Surrogate-model predictions

- monoclinic Nb6C5(11-1) grown on hexagonal close-packed Os(10-10): ML-predicted r2SCAN+rVV10 work per unit area to separate the interface into two free surfaces 4.38 J/m^2
- pyrochlore Gd2Ti2O7(110) grown on cubic TlBr(110): ML-predicted r2SCAN+rVV10 work per unit area to separate the interface into two free surfaces 0.52 J/m^2
- D0a Cu3Al(100) grown on 413 MAX phase AlTi4N3(0001): ML-predicted r2SCAN+rVV10 work per unit area to separate the interface into two free surfaces 4.3 J/m^2
- rhombohedral RbLuO2(10-14) grown on β-BaO2H2(001): ML-predicted r2SCAN+rVV10 work per unit area to separate the interface into two free surfaces 0.94 J/m^2